| Crystal | Symmetry | System | Method | Remark | Result |
|---|---|---|---|---|---|
| CrTi5N6 | C2/m | pair of Cr_N and N_Cr antisite defects, charge: 0 | ML-r2SCAN | - | energy to exchange two nearby atoms 9.20 eV |
| Mg3AgSb3 | P4/nmm | - | ML-r2SCAN | - | resistivity at 300 K 44.7 μΩ cm |
| C16H12N2O5Zn | P2_1 | - | ML-r2SCAN+rVV10 | - | hole mass 8.4 m_e |
| P-31m Ta2N(11-2-1) on I-42m NiSi3Sb4(100) | - | - | ML-r2SCAN+rVV10 with HSE06 band edges | this method failed a lab check | electron barrier 0.52 eV |